Estimates, from a fitted model

# ML-estimated bandgap [eV]; ML-estimated atomic volume [Å³ per atom]; ML-estimated static dielectric constant ε(0)
Mg$_2$Si$_{0.7}$Ge$_{0.3}$: 0.75 21.4 20.9
CeCuO$_4$: 1.6 12.52 16.9
In0.9Al0.12As0.88P0.1: 0.75 27.0 14.3
Cs$_3$Ga$_3$S$_8$Ru: 1.8 28.0 8.1
Cd(SbTe$_2$)$_2$: 0.44 31.4 106
Ba0.1Sr1.9ZnWO6: 3.7 12.60 24.2
tetragonal PPbNO$_2$ (I4/mcm): 3.3 13.96 29.5
Ba$_2$Sr$_{0.1}$Sn$_{0.9}$Se$_2$S$_2$: 2.3 30.2 12.2